Crystal	Symmetry	System	Functional	Remark	Transition level above valence band (+1/0) [eV]
beryllium monoxide (BeO)	No. 186	substitutional N on the O site	ML-DFT-HSE06	further charges may be stable	1.29